amorphous Mg52Si48 oxynitride with 23% N; ML-r2SCAN meta-GGA (remark: a learned potential made the glass); formation energy: -2.46 eV atom⁻¹
amorphous Sb22As14Se64; ML-r2SCAN+D3 (remark: a learned potential made the glass); formation energy: -0.09 eV atom⁻¹
melt-quenched amorphous Ta$_{0.58}$Si$_{0.33}$Y$_{0.09}$O$_x$; ML-r2SCAN meta-GGA (remark: a learned potential made the glass); formation energy: -3.00 eV atom⁻¹
melt-quenched amorphous Si$_{0.72}$Al$_{0.17}$La$_{0.11}$O$_x$; ML-r2SCAN meta-GGA (remark: a learned potential made the glass); formation energy: -3.04 eV atom⁻¹
melt-quenched amorphous silicon magnesium scandium oxynitride (Si$_{0.46}$Mg$_{0.45}$Sc$_{0.09}$O$_{1.21}$N$_{0.197}$); ML-r2SCAN meta-GGA (remark: a learned potential made the glass); formation energy: -2.71 eV atom⁻¹
melt-quenched amorphous tellurium titanium oxynitride (Te$_{0.71}$Ti$_{0.29}$O$_{1.042}$N$_{0.639}$); ML-r2SCAN meta-GGA (remark: a learned potential made the glass); formation energy: -1.27 eV atom⁻¹
amorphous Ga73Y16La6Ti5 oxide; ML-r2SCAN meta-GGA (remark: a learned potential made the glass); formation energy: -2.61 eV atom⁻¹
melt-quenched amorphous silicon yttrium strontium oxynitride (Si$_{0.62}$Y$_{0.25}$Sr$_{0.13}$O$_{1.593}$N$_{0.102}$); ML-r2SCAN meta-GGA (remark: a learned potential made the glass); formation energy: -3.08 eV atom⁻¹
amorphous Ga3Sb5Se83S9; ML-r2SCAN+D3 (remark: a learned potential made the glass); formation energy: 0.03 eV atom⁻¹
amorphous Si17Sb13Se36Te34; ML-r2SCAN+D3 (remark: a learned potential made the glass); formation energy: -0.16 eV atom⁻¹
amorphous GeSiAsSeS (atomic ratio Ge:Si:As:Se:S = 21:33:5:4:37); ML-r2SCAN+D3 (remark: a learned potential made the glass); formation energy: -0.24 eV atom⁻¹
amorphous Sb90Y10 oxynitride with 38% N; ML-r2SCAN meta-GGA (remark: a learned potential made the glass); formation energy: -1.23 eV atom⁻¹
melt-quenched amorphous Sc$_{0.46}$Al$_{0.36}$Ti$_{0.11}$Si$_{0.07}$O$_x$; ML-r2SCAN meta-GGA (remark: a learned potential made the glass); formation energy: -3.33 eV atom⁻¹
melt-quenched amorphous Si$_{0.65}$Y$_{0.21}$Al$_{0.14}$O$_x$; ML-r2SCAN meta-GGA (remark: a learned potential made the glass); formation energy: -3.12 eV atom⁻¹
amorphous GeSiAs (atomic ratio Ge:Si:As = 6:14:80); ML-r2SCAN+D3 (remark: a learned potential made the glass); formation energy: -0.07 eV atom⁻¹
melt-quenched amorphous gallium yttrium oxynitride (Ga$_{0.81}$Y$_{0.19}$O$_{1.245}$N$_{0.17}$); ML-r2SCAN meta-GGA (remark: a learned potential made the glass); formation energy: -2.30 eV atom⁻¹